hexagonal Ni$_{11}$Al$_3$ [P$\bar{6}$m2, hexagonal] was studied in ML-DFT-r2SCAN, where its estimated band gap equals 0.0 eV.
cubic KMn$_6$P$_7$O$_{24}$ [F$\bar{4}$3m, cubic] was studied in ML-r²SCAN+U, where its estimated band gap equals 3.5 eV.
Within ML-DFT-r2SCAN, monoclinic Na$_2$B$_{12}$H$_{12}$ is found to have an estimated band gap of 6.1 eV.
Within ML-DFT-r2SCAN, orthorhombic AlScMgSe$_4$ [Imma, orthorhombic] is found to have an estimated band gap of 0.8 eV.
Within ML-DFT-r2SCAN, hexagonal Au$_5$GeSb [P6$_3$cm, hexagonal] is found to have an estimated band gap of 0.0 eV.
Within ML-r²SCAN+rVV10, rhombohedral Mg(CH$_5$N$_3$)$_6$(GaH$_4$)$_2$ [R$\bar{3}$, rhombohedral] is found to have an estimated band gap of 4.7 eV.
Ca5Si3O13 [P-6] was studied in ML-r²SCAN+U, where its estimated band gap equals 3.8 eV.
Mg7HgBa8Si16As32 [I-4] was studied in ML-r²SCANh, where its estimated band gap equals 1.5 eV.